# ML estimates

compound  space group  functional  effective mass of electrons along the crystallographic c axis [m0]
rhombohedral Gd6Ga4O15  R3  ML-r2SCAN  0.52
triclinic Tc2Ca13RbP3O25  P-1  ML-r2SCAN  12.7